Ti4Ca3BaO12 (P4/mmm, no. 123) by ML-HSE06 => ε∞ 5.11
amorphous TiO2-SrO (32 mol% SrO, balance TiO2) by ML-r2SCAN with HSE06's shift (remark: a learned potential made the glass; this method failed a lab check) => estimated Eg (Tauc) 4.35 eV